Estimates, from a fitted model

# ML-estimated band gap [electron volts]; ML-estimated linear coefficient of thermal expansion [ppm/K]
sodium indium iron oxide (NaIn₀.₉₈Fe₀.₀₂O₂): 3.5 14.8
KSbTe₂Se₈: 1.3 22.7
GaSb₀.₃₂N₀.₆₈: 0.9 6.4
gallium tin silver selenide (Ga₃SnAg₃Se₈): 1.7 8.8
cubic europium magnesium iron oxide (EuMg₃Fe₄O₁₂) (#204): 0.9 8.7
ScFeS0.75O2.25: 1.5 9.0
YbNaSb₄Se₈: 0.70 16.4
silver calcium indium telluride (AgCa₂InTe₄): 1.3 13.5
cadmium manganese chloride (Cd₀.₆Mn₀.₄Cl₂): 5.0 21.5
SmZn₀.₀₆Cd₀.₉₄PO: 2.0 10.6
Ga4Sn0.25Ge0.75Se7 (Pc): 2.4 9.9
Li₀.₁₅Na₀.₈₅AsSe₂: 1.7 26.5
Li₂MgSn₃S₇.₆Se₀.₄: 2.1 14.5
ReSbOBr₁₀: 1.6 31.6
Fe2O2Se: 1.1 14.7
cesium gallium tin sulfide (CsGaSn₂S₆): 2.8 13.8
TlV₄.₉₂Sb₀.₀₈S₈: 0.30 13.8
LiEu2(SiN2)2F3: 2.3 10.9
Mo₃Sn₄Se₃S₇: 1.0 11.9
potassium lithium cerium phosphide (K₀.₁Li₁.₉CeP₂): 0.9 16.1
AlSb₀.₂₅As₀.₇₅: 1.7 4.4
NdW0.15Cr0.85O3: 2.4 8.3
C₂CuN₂O₂: 2.3 19.3
Bi₂Se₀.₂Te₂.₈: 0.20 15.5
molybdenum tungsten sulfide (Mo₀.₄₆W₀.₅₄S₂): 2.0 7.2
GaAgTeSe: 1.4 7.7
tantalum rubidium nitride (TaRbN₂): 2.6 14.3
SnBi2Se4: 0.38 16.9
silver silicide (AgSi): 0.78 14.6
Ga2Se0.4Te2.6 (F-43m): 1.1 10.6
neodymium iron oxide (Nd₃FeO₆): 2.8 8.9
bismuth mercury iodide (Bi₀.₉₅Hg₀.₀₅I₃): 1.8 28.0